Estimates, from a fitted model

For each compound: ML-estimated energy gap [electron volts]; ML-estimated modulus of rigidity [gigapascals]; ML-estimated enthalpy of formation ΔH_f [eV per atom]
CsFe(SeO3)2 is 2.68 17 -1.4
Ba2In0.95Sc0.05TaO6 is 4.23 90 -3.1
CuBSe0.08S1.92 is 3.46 64 -0.47
Ti0.35Cu3V0.65Se4 is 1.00 21 -0.52
K2Co(NO3)5 is 3.17 10 -0.70
Sr0.9Eu0.1Al12O19 is 7.19 120 -3.5
BaSb1.2P0.8V2O11 is 2.47 35 -2.4
In6Mg(SiSe7)2 is 2.01 16 -0.71
YRh0.03Pd0.97Sb is 0.24 44 -1.2
Ba0.12Sr0.3Ca0.18MoPb0.4O4 is 3.50 30 -2.3
Mg2Zn4BClO7 is 3.99 38 -2.3
K0.75Rb0.25B6 is 1.81 100 -0.15
Ag2AlGaS4 is 3.00 21 -0.78
LiCdSb is 0.62 24 -0.44
PdSbO2I is 1.61 17 -0.9
La2S2Se is 2.64 31 -2.5
Ba2.96Ni0.04Sb2S7 is 1.96 17 -1.4
Zn3P2S7.6Te0.4 is 2.83 20 -0.63
Te2CdGa2Se2 is 1.98 20 -0.60
BeSb1.97As0.03 is 0.63 36 -0.04
Zr1.29Ta0.71N3.03O0.12 is 1.83 110 -1.6
Rb4Bi6Fe4O17 is 2.09 24 -1.5
Mg2AgAlSe4 is 2.87 17 -1.1
BaP0.06B0.94I5O15 is 4.07 16 -0.9
Cr1.98Nd0.02NCl3 is 1.78 22 -1.1
K3LiSc6O11 is 5.36 58 -3.3
TlTm0.96Fe0.04Se2 is 1.31 24 -1.4
Zn0.9Mn0.1Sc2S4 [Cccm] is 2.17 34 -1.8
Er0.92Ce0.08NiSb is 0.19 58 -1.0
Sr2NbAlS6 is 1.77 31 -1.7
BaMnGe2O6 is 3.19 40 -2.3
LiSmTe2 is 1.62 20 -1.5